Machine-learning estimates, not calculations

Formula & Method & Remark & Work of separation [J/m²] \\
\hline
Fe$_2$B(001) on top of K$_2$PtS$_2$(001) & ML-predicted r2SCAN+rVV10 & this method failed a lab check: work of separation & 0.34 \\
Nb$_2$AlC(0001) on top of Co$_2$Al$_9$(101) & ML-predicted r2SCAN+rVV10 & - & 4.36 \\
ZrSiS(001) on top of ZnO$_2$H$_2$(101) & ML-predicted r2SCAN+rVV10 & this method failed a lab check: work of separation & 0.55 \\
P4/nmm CuMnAs(001) on Fm-3m NiSi2(111) & ML-predicted r2SCAN+rVV10 & - & 2.86 \\
Nb$_3$B$_2$(110) on top of HoTl(110) & ML-predicted r2SCAN+rVV10 & - & 3.24 \\
RuB$_2$(100) on top of Cu$_2$MgSiS$_4$(010) & ML-predicted r2SCAN+rVV10 & this method failed a lab check: work of separation & 1.31 \\
ScS(100) on top of Mo$_2$N(001) & ML-predicted r2SCAN+rVV10 & - & 1.89 \\
ZrB$_2$(0001) on top of TiGa$_3$(112) & ML-predicted r2SCAN+rVV10 & - & 3.85 \\
Pd$_7$Se$_4$(110) on top of Ti$_2$AlC(0001) & ML-predicted r2SCAN+rVV10 & - & 4.24 \\
KBr(100) on top of Mg$_2$Si(110) & ML-predicted r2SCAN+rVV10 & - & 0.3 \\
Fd-3m Lu2Ti2O7(100) on Fd-3m Y2Ti2O7(100) & ML-predicted r2SCAN+rVV10 & - & 1.72 \\
P-6m2 NbN(10-10) on Pm-3m LaZn(110) & ML-predicted r2SCAN+rVV10 & - & 2.67 \\
I4/mcm Ir3Si(001) on R-3m Sb(0001) & ML-predicted r2SCAN+rVV10 & - & 2.09 \\
InTe(100) on top of SnTe(110) & ML-predicted r2SCAN+rVV10 & this method failed a lab check: work of separation & 0.53 \\
Pm-3m SmRh(111) on P63mc ZnS(0001)A [4H polytype] & ML-predicted r2SCAN+rVV10 & this method failed a lab check: work of separation & 2.17 \\
MgTe(10$\bar{1}$0) on top of LiO(10$\bar{1}$0) & ML-predicted r2SCAN+rVV10 & - & 0.64 \\